Surrogate-model predictions

formula & method & remark & work of separation (WoS) [J m-2] \\
\hline
Ni3P(110) [I-4]/NdSe(100) [Fm-3m] interface & ML-r²SCAN+rVV10 & - & 2.04 \\
FeF2(001) [P42/mnm]/Ca4As2O(001) [I4/mmm] interface & ML-r²SCAN+rVV10 & - & 2.17 \\
La2O3(0001) [P-3m1]/YI3(0001) [R-3] interface & ML-r²SCAN+rVV10 & - & 0.26 \\
Sr(0001) [P63/mmc]/Er(0001) [P63/mmc] interface & ML-r²SCAN+rVV10 & - & 1.43 \\
AlN(10-10) [P63mc]/NaI(100) [Fm-3m] interface & ML-r²SCAN+rVV10 & - & 0.45 \\
CuSe2(101) [Pnnm]/CuFeO2(01-12) [R-3m] interface & ML-r²SCAN+rVV10 & this method failed a lab check: work of separation & 0.73 \\
Pd3Sn(111) [Pm-3m]/Pd2Si(11-21) [P-62m] interface & ML-r²SCAN+rVV10 & - & 2.93 \\
Pm-3m MgAg(110) on P6/mmm NdGa2(0001) & ML-r²SCAN+rVV10 & - & 1.89 \\